At the ML-r2SCAN+rVV10 level, amorphous Nb62P38 oxide (remark: a learned potential made the glass) shows a tensile modulus of 59 GPa.
According to ML-r2SCAN+rVV10, non-crystalline Zn25.7La10.4In9O54.9 (remark: a learned potential made the glass) has a tensile modulus of 87 GPa.
At the ML-r2SCAN+rVV10 level, non-crystalline aluminum-antimony-tellurium-sulfur (12 at.% Al, 24 at.% Sb, 39 at.% Te and 25 at.% S) (remark: a learned potential made the glass) shows a tensile modulus of 23.0 GPa.
At the ML-r2SCAN+rVV10 level, non-crystalline germanium-silicon-arsenic-selenium (7 at.% Ge, 24 at.% Si, 29 at.% As and 40 at.% Se) (remark: a learned potential made the glass) shows a tensile modulus of 22.3 GPa.
According to ML-r2SCAN+rVV10, non-crystalline B23.9Si12.1Sr1.9O62 (remark: a learned potential made the glass) has a tensile modulus of 36.2 GPa.
According to ML-DFT-r2SCAN, amorphous iron-titanium-boron (66 at.% Fe, 13 at.% Ti and 21 at.% B) (remark: a learned potential made the glass; the modulus is about 15% above a fully relaxed glass's) has a tensile modulus of 167 GPa.
At the ML-r2SCAN+rVV10 level, amorphous Al70H30 at 2.139 g/cm³ (remark: a learned potential made the glass) shows a tensile modulus of 90 GPa.
At the ML-r2SCAN+rVV10 level, non-crystalline antimony-tellurium-sulfur (50 at.% Sb, 2 at.% Te and 48 at.% S) (remark: a learned potential made the glass) shows a tensile modulus of 21.5 GPa.
According to ML-DFT-r2SCAN, amorphous titanium-niobium-boron (62 at.% Ti, 32 at.% Nb and 6 at.% B) (remark: a learned potential made the glass; the modulus is about 15% above a fully relaxed glass's) has a tensile modulus of 95 GPa.
At the ML-r2SCAN+rVV10 level, amorphous B22H39N39 at 2.467 g/cm³ (remark: a learned potential made the glass) shows a tensile modulus of 260 GPa.
At the ML-DFT-r2SCAN level, amorphous cobalt-iron-aluminum (83 at.% Co, 12 at.% Fe and 5 at.% Al) (remark: a learned potential made the glass; the modulus is about 15% above a fully relaxed glass's) shows a tensile modulus of 158 GPa.
At the ML-r2SCAN+rVV10 level, non-crystalline silver-arsenic-selenium (16 at.% Ag, 73 at.% As and 11 at.% Se) (remark: a learned potential made the glass) shows a tensile modulus of 39.6 GPa.
According to ML-r2SCAN+rVV10, non-crystalline In15.5Al11.2P6.2Mg5.8O61.3 (remark: a learned potential made the glass) has a tensile modulus of 105 GPa.
At the ML-r2SCAN+rVV10 level, non-crystalline germanium-selenium-sulfur (5 at.% Ge, 72 at.% Se and 23 at.% S) (remark: a learned potential made the glass) shows a tensile modulus of 11.0 GPa.
At the ML-r2SCAN+rVV10 level, non-crystalline cobalt-hafnium-hydrogen (86 at.% Co, 3 at.% Hf and 11 at.% H, density 2.150 g/cm³) (remark: a learned potential made the glass) shows a tensile modulus of 164 GPa.
At the ML-r2SCAN+rVV10 level, amorphous Si98La2 oxide (remark: a learned potential made the glass) shows a tensile modulus of 67 GPa.